Formula & Space group & Theory & ΣI_IR [km/mol] \\
\hline
Ac3 In1 Se6 & Cmc2$_{1}$ & ML-r²SCAN & 2246 \\
H1 In2 O5 Pa1 & P3$_{1}$ & ML-r²SCAN & 8518 \\